{"compound": "CdS₁₋ₓTeₓ (x = 0.375)/Hg₀.₁₂₅Zn₀.₆₂₅Cd₀.₂₅S₀.₁₈₇₅Te₀.₈₁₂₅ heterojunction, pseudomorphic on InP(001)", "method": "ML-HSE06+SOC", "remark": "this method failed a lab check", "CBO (Hg₀.₁₂₅Zn₀.₆₂₅Cd₀.₂₅S₀.₁₈₇₅Te₀.₈₁₂₅ − CdS₀.₆₂₅Te₀.₃₇₅) [eV]": 0.54}
{"compound": "ZnₓCd₁₋ₓS (x = 0.5)/InₓGa₁₋ₓP (x = 0.625) heterojunction, pseudomorphic on Ge(110)", "method": "ML-HSE06+SOC", "remark": "this method failed a lab check", "CBO (In₀.₆₂₅Ga₀.₃₇₅P − Zn₀.₅Cd₀.₅S) [eV]": 0.27}
{"compound": "AlₓGa₁₋ₓP (x = 0.375)/In₀.₁₂₅Al₀.₄₃₇₅Ga₀.₄₃₇₅P heterojunction, pseudomorphic on GaP₀.₉₃₇₅Sb₀.₀₆₂₅(001)", "method": "ML-HSE06+SOC", "remark": "this method failed a lab check", "CBO (In₀.₁₂₅Al₀.₄₃₇₅Ga₀.₄₃₇₅P − Al₀.₃₇₅Ga₀.₆₂₅P) [eV]": -0.02}
{"compound": "Si₀.₇₈₁₂₅Ge₀.₁₂₅Sn₀.₀₉₃₇₅/Si₁₋ₓGeₓ (x = 0.78125) heterojunction, pseudomorphic on Ge(110)", "method": "ML-HSE06+SOC", "remark": "this method failed a lab check", "CBO (Si₀.₂₁₈₇₅Ge₀.₇₈₁₂₅ − Si₀.₇₈₁₂₅Ge₀.₁₂₅Sn₀.₀₉₃₇₅) [eV]": 0.25}
{"compound": "In₀.₃₁₂₅Ga₀.₆₈₇₅As₀.₁₂₅Sb₀.₈₇₅/ZnₓCd₁₋ₓSe (x = 0.1875) heterojunction, pseudomorphic on AlSb(001)", "method": "ML-HSE06+SOC", "remark": "this method failed a lab check", "CBO (Zn₀.₁₈₇₅Cd₀.₈₁₂₅Se − In₀.₃₁₂₅Ga₀.₆₈₇₅As₀.₁₂₅Sb₀.₈₇₅) [eV]": -0.26}
{"compound": "AlP/GaAs0.5P0.5 on GaAs(001)", "method": "ML-HSE06+SOC", "remark": "this method failed a lab check", "CBO (GaAs₀.₅P₀.₅ − AlP) [eV]": 0.60}
{"compound": "In0.5625Ga0.4375P/In0.1875Ga0.8125As0.3125P0.6875 on GaAs(001)", "method": "ML-HSE06+SOC", "remark": "this method failed a lab check", "CBO (In₀.₁₈₇₅Ga₀.₈₁₂₅As₀.₃₁₂₅P₀.₆₈₇₅ − In₀.₅₆₂₅Ga₀.₄₃₇₅P) [eV]": 0.08}
{"compound": "Al0.75Ga0.25As0.875Sb0.125/AlAs0.875P0.125 on AlAs0.875Sb0.125(001)", "method": "ML-HSE06+SOC", "remark": "this method failed a lab check", "CBO (AlAs₀.₈₇₅P₀.₁₂₅ − Al₀.₇₅Ga₀.₂₅As₀.₈₇₅Sb₀.₁₂₅) [eV]": -0.24}